Estimated by a model fitted to DFT

According to surrogate r²SCAN+rVV10, Dy2O2Te(103) covered by Hf2Si(101) (remark: this method failed a lab check: work of separation) has a work of separation of 1.85 J m⁻².
At the surrogate r²SCAN+rVV10 level, Ag2ZnSnS4(001) covered by Cu2ZnSnS4(100) shows a work of separation of 0.48 J m⁻².
At the surrogate r²SCAN+rVV10 level, P-6m2 WN(0001) on I-42d CuBSe2(110) (remark: this method failed a lab check: work of separation) shows a work of separation of 3.04 J m⁻².
At the surrogate r²SCAN+rVV10 level, RuO2(100) covered by V3B4(001) shows a work of separation of 5.09 J m⁻².
At the surrogate r²SCAN+rVV10 level, ZnSiO3(110) covered by LuMg(100) (remark: this method failed a lab check: work of separation) shows a work of separation of 3.01 J m⁻².
According to surrogate r²SCAN+rVV10, KLaTe2(10-14) covered by Pt5Se4(001) (remark: this method failed a lab check: work of separation) has a work of separation of 0.84 J m⁻².
According to surrogate r²SCAN+rVV10, Cu3Au(111) covered by TiAl3(001) has a work of separation of 3.25 J m⁻².
According to surrogate r²SCAN+rVV10, TaB2(10-12) covered by tetragonal MoO2(001) has a work of separation of 2.62 J m⁻².
According to surrogate r²SCAN+rVV10, Pm-3m MgAu(110) on Fdd2 Sr3As4(010) (remark: this method failed a lab check: work of separation) has a work of separation of 0.89 J m⁻².
According to surrogate r²SCAN+rVV10, SrZn2P2(0001) covered by TbZn(110) (remark: this method failed a lab check: work of separation) has a work of separation of 1.75 J m⁻².
At the surrogate r²SCAN+rVV10 level, Ni(111) covered by tetragonal MoO2(100) shows a work of separation of 1.69 J m⁻².
According to surrogate r²SCAN+rVV10, CoGa3(111) covered by Bi(0001) has a work of separation of 0.82 J m⁻².